However they are worded, all statements below give machine-learned estimates of the named method's results, not calculations or measurements. Some random noise has been added.

System: Be on Ti's site next to interstitial Zn in tetragonal SrTiO3 (I4/mcm); functional: ML-HSE06; binding energy (neutral defects, positive if bound): about 5.8 eV.
Applied to the P(O)–V(Al) center in corundum (aluminum oxide), ML-HSE06 gives the binding energy Eb for neutral defects (positive means attraction) as 6.0 eV.
For the interfacial segregation energy of a single Mo interstitial at the Nb$_{3}$In (relaxed from COD 1538629)/Si (111) interface (remark: an idealized interface), ML-r2SCAN yields -2.7 eV.
The ML-r2SCAN+rVV10 prediction for the work of separation (relaxed, with the impurity staying on whichever surface gives the lower energy) of Ta (110) deposited over 5.7 atoms/nm² of O on HfO$_{2}$ (-111) (baddeleyite type) (remark: this method failed a lab check: a work of adhesion's change between two substrates) is 1.59 J/m².
The ML-r2SCAN number for the interface segregation energy of YSb (rock salt) on Ge (001) with a single Sc interstitial at the interface (remark: an idealized interface) is -1.7 eV.
Within ML-r2SCAN, the interfacial work of separation for Cu$_{3}$Au (111) on ZrO$_{2}$ (101) (tetragonal zirconia type) with B at an areal density of 10.3 nm^-2 between them (remark: not checked against measurements) comes to 1.0 J/m².
